Estimated by a model fitted to DFT

cubic zirconium carbide (100) on top of tetragonal tellurium dioxide (101) was studied in surrogate r²SCAN+rVV10 (remark: this method failed a lab check: work of separation), where its separation work equals 1.4 J m-2.

Within surrogate r²SCAN+rVV10, trigonal BaMg₂As₂(101̄1) on top of tetragonal barium titanate (100) is found to have a separation work of 1 J m-2.

Within surrogate r²SCAN+rVV10, hexagonal yttrium disilicide (101̄1) on top of monoclinic HZO(001) [ferroelectric hafnia (100)] (remark: this method failed a lab check: work of separation) is found to have a separation work of 1.1 J m-2.

Within surrogate r²SCAN+rVV10, hexagonal molybdenum phosphide (101̄1) on top of hexagonal carbon(0001) is found to have a separation work of 0.5 J m-2.

Within surrogate r²SCAN+rVV10, cubic PrMg₂(111) on top of cubic NdZn(100) is found to have a separation work of 2.1 J m-2.

Within surrogate r²SCAN+rVV10, tetragonal Nb₅Te₄(100) on top of cubic yttrium dodecaboride (100) is found to have a separation work of 0.9 J m-2.

Within surrogate r²SCAN+rVV10, cubic barium sulfide (100) on top of cubic sodium chloride (100) is found to have a separation work of 0.3 J m-2.

lead(001) deposited on tungsten trioxide (001) (monoclinic tungsten trioxide type) was studied in surrogate r²SCAN+rVV10 (remark: this method failed a lab check: a work of adhesion's change between two substrates), where its ideal work of separation (W_sep) equals 0.6 J m-2.